Please note that all values here are machine-learned estimates of the indicated method's results, not actual calculations or measurements. Some random noise has been added.

ML-r2SCAN | Ni(111) on ZrSiO4(101) (zircon structure) with 6.8 atoms of N per square nanometre where the two meet (remark: not checked against measurements) | relaxed separation work (lower of the values for leaving the impurity on the film or on the substrate) | 0.92 J/m²
ML-HSE06 | the 1NN complex of Al at a site normally held by Ga with a vacancy left by a missing Ga atom in In0.5Ga0.5As, with In and Ga in alternate (001) planes (the real alloy is mostly random) | binding energy (drop in energy from two distant neutral defects to one neutral pair) | 0.55 eV
Here the relaxed film-substrate work of separation for the interface between Au(001) and Si-ended CoSi(111) (FeSi structure) containing F at a coverage of 0.94 ML (remark: this method has passed no lab check, and failed one on pairs that react) is given by ML-r2SCAN+rVV10 as 0.6 J/m2.
Within the ML-HSE06 approximation, the defect-defect binding energy for the P-on-O substitution adjacent to a single Pd interstitial in α-Al2O3 (remark: all defects neutral) takes the value 6.25 eV.
The ML-HSE06 number for the binding energy (drop in energy from two distant neutral defects to one neutral pair) of an empty O lattice site immediately neighbouring Ti occupying one Zr site in zircon, ZrSiO4 is about 0.6 eV.
Using ML-r2SCAN, we find that the segregation energy (final minus initial energy as the dopant leaves the semiconductor interior for the best interface site) for one Al atom in an interstitial position at the Si(110) face beneath a layer of RuO2 (remark: an idealized interface) is -2.5 eV.
For a layer of K(110) on a substrate of TiSi(001) (FeB structure) with 3/4 ML of F sandwiched between them (remark: not checked against measurements), the work of adhesion (energy per area to part the interface into relaxed surfaces, leaving the impurity where the energy is lower) at the ML-r2SCAN level of theory is 0.71 J/m2.
The entry for the nearest-neighbour pair of an interstitial Hf atom and N on the O sublattice in monoclinic HfO2 records the ML-HSE06 defect binding energy (pair and separate parts all uncharged, positive means bound) as 4.74 eV.
Note that the ML-r2SCAN interfacial segregation energy for a substitutional Mg atom at the Ge(111) face beneath a layer of Ru (remark: an idealized interface) is -1.92 eV.
At the ML-HSE06 level, the neutral complex binding energy for Cd on the Ge sublattice adjacent to the Pt interstitial in SiGe, ordered as zinc blende (the real alloy is random) is 1.6 eV.
